ML-DFT-r2SCAN gives rhombohedral Ba3Ga6Si4Sn2 (R3m) an interband ε2 (1.25 eV) of 20.2.

ML-DFT-r2SCAN predicts that monoclinic In5Ag2La4 (P2/m) has an interband ε2 (1.25 eV) of 27.0.